According to ML-r²SCAN, Sc3ZrZn12 (space group P4/mmm, #123) has a vt of 2.53 km/s. At the ML-r2SCAN+rVV10 shifted to the HSE06 gap level, BaSrMgP2 (space group Cmc21, #36) shows a n∞ of 2.70. At the ML-r²SCAN level, Rb3LiF4 (space group C2/m, #12) shows an electron density-of-states effective mass of 0.55 m_e. At the ML-r²SCAN level, Y2W2C3 (space group C2/m) shows a volume-normalised absorption cross-section of a small spherical particle in water over 700–1350 nm of 6.40 μm²/μm³.